Predictions of a model fitted to DFT for known or invented materials:

| Crystal | Symmetry | Method | Result |
|---|---|---|---|
| LaGa7O12 | #15 | ML-r2SCAN meta-GGA | electronic permittivity 3.7 |
| Ba3Sc4O9 | #146 | ML-r2SCAN meta-GGA | electronic permittivity by r2SCAN 4.3 |